Output of a DFT surrogate for real and hypothetical materials:

(111) SrGe2S3 surface (P41212), from the bulk band edges | ML-r2SCAN | valence band maximum below the vacuum level: 4.9 eV
(001) Cs18Ti4O17 surface (P-1), from the bulk band edges | ML-HSE06 | valence band maximum below the vacuum level: 2.5 eV
(100) NH4CoAsO4·H2O surface (Pmn21), from the bulk band edges | ML-HSE06 | valence band maximum below the vacuum level: 6.7 eV
(101) P2O5 surface (Pnma), from the bulk band edges | ML-HSE06 | valence band maximum below the vacuum level: 11.2 eV
(10-14) Sb2SeS2 surface (R-3m), from the bulk band edges | ML-HSE06 | valence band maximum below the vacuum level: 5.1 eV
(10-12) MgCa2O3 surface (P-3m1), from the bulk band edges | ML-HSE06 | valence band maximum below the vacuum level: 5.2 eV
(20-21) Sc2O2Se surface (P-3m1), from the bulk band edges | ML-r2SCAN | valence band maximum below the vacuum level: 5.1 eV
(010) Sb2Se2O surface (Pnma), from the bulk band edges | ML-r2SCAN+rVV10 | valence band maximum below the vacuum level: 5.3 eV
KBrO3 (Pnma), (011) surface, from the bulk band edges | ML-HSE06 | valence band maximum below the vacuum level: 7.3 eV
(110) Cu2ZnGeS4 surface (Pmn21), from the bulk band edges | ML-HSE06 | valence band maximum below the vacuum level: 5.5 eV
(001) Rb2LiBO3 surface (C2), from the bulk band edges | ML-r2SCAN | valence band maximum below the vacuum level: 2.9 eV
Co6Ta2Mo2O17 (R32), (10-11) surface, from the bulk band edges | ML-HSE06 | valence band maximum below the vacuum level: 7.6 eV
BeAu2F8 (P21/c), (011) surface, from the bulk band edges | ML-r2SCAN | valence band maximum below the vacuum level: 9.8 eV
(001) LaP3O9 surface (P21/m), from the bulk band edges | ML-r2SCAN | valence band maximum below the vacuum level: 8.3 eV
(001) Na2CuO2 surface (C2/m), from the bulk band edges | ML-HSE06 | valence band maximum below the vacuum level: 3.2 eV
(101) Ba2PO3N surface (Pnma), from the bulk band edges | ML-HSE06 | valence band maximum below the vacuum level: 4.6 eV